SrCa₁₀In₆PdRh₃ [P4mm, No. 99] / ML-r2SCAN / lowest plasma frequency 2.8 eV
Zr₄NbPd₃ [Pc, No. 7] / ML-r2SCAN / lowest plasma frequency 2.3 eV
BaAu6Al3 [P1] / ML-r2SCAN / lowest plasma frequency 3.1 eV
CuGa₂Al₆ [Immm, No. 71] / ML-r2SCAN / lowest plasma frequency 5.5 eV